According to ML-DFT (r2SCAN), U$_{4}$Ac$_{5}$Ca$_{7}$O$_{24}$ (#82) has a volume per atom of 15.2 Å^3/atom.

At the ML-DFT (r2SCAN) level, NbAl14Ag3Hg7Te32 (I-4) shows a square of the largest thickness-shear coupling factor k of 0.9 %.

According to ML-r2SCAN+rVV10 with HSE06 band edges, Ga at the Ba position in HgBaSe$_{2}$ (#26) (remark: further charges may be stable) has a (0/-) level's depth below the conduction band minimum of 0.42 eV.

According to ML-r2SCAN+rVV10, SnLa$_{4}$SbS$_{2}$ (#10) has a wavelength at the reflectance minimum of 597 nm.

According to ML-r2SCAN+rVV10 with HSE06 band edges, Pm-3m TiTc(110) on F-43m CdSe(100) (remark: this method failed a lab check) has a barrier height Φ$_{Bp}$ of 1.18 eV.

According to ML-DFT (r2SCAN), Sc$_{2}$TaUC$_{4}$ (#10) has a reflectance at 633 nm of 43.4 %.

According to ML-DFT (r2SCAN), Al$_{2}$ScGe$_{6}$ (#191) has a longitudinal acoustic velocity of 4.87 km/s.

At the ML-r2SCAN+U level, CrIrBa$_{2}$O$_{6}$ (#225) shows a minimum phonon thermal conductivity of 1.32 W/(m·K).